These calculated values have been blurred a little, so none is exact.

Checked the approximate DFT (r2SCAN) upper bound for the barrier height of long-range 3-D migration for interstitial B diffusion in hexagonal lanthana (q = +3) (remark: The lowest form's or the saddle's largest moves, in the smaller cell and then in HSE06, add up to over 0.8 Å, so HSE06's value is less sure) and got 2.81 eV.
For reference, the approximate DFT (r2SCAN) upper bound for the barrier height of long-range 3-D migration for interstitial Be diffusion in θ-aluminum oxide (q = +2) is 1.75 eV.
With the approximate DFT (r2SCAN) functional, the upper bound for the barrier height of long-range 3-D migration for interstitial As diffusion in bulk 2H-tungsten diselenide (q = 0, unpaired electrons: 1) works out to about 2.82 eV.
Note that the approximate DFT (r2SCAN) upper bound for the barrier height of long-range 3-D migration for Cr migration by the interstitial mechanism in YF3 (Pnma, orthorhombic, charge +3, unpaired electrons: 3) (remark: The lowest form's or the saddle's largest moves, in the smaller cell and then in HSE06, add up to over 0.8 Å, so HSE06's value is less sure) is about 2.92 eV.
When interstitial W diffusion in rhombohedral yttrium oxyfluoride (q = +2) (remark: In r2SCAN the search met a form with two or more host atoms on other elements' sites, 3.1 eV under the path's top) is treated with approximate DFT (r2SCAN), the upper bound for the barrier height of long-range 3-D migration is 5.73 eV.
What does approximate DFT (r2SCAN) give for the upper limit of the migration energy within the (0 1 0) plane of In migration by the interstitial mechanism in HfZrO4 (Pc, ordered ferroelectric, charge +1)? 1.3 eV.
The upper bound for the barrier height of long-range 3-D migration obtained with approximate DFT (r2SCAN) for diffusion of the Zn_Ti-V_Ti complex in C54 titanium disilicide is about 4.02 eV.
The predicted upper limit of the migration energy within the (1 0 0) plane for interstitial H diffusion in orthorhombic disilicon dinitride oxide (q = +1), using approximate DFT (r2SCAN), is about 1.03 eV.
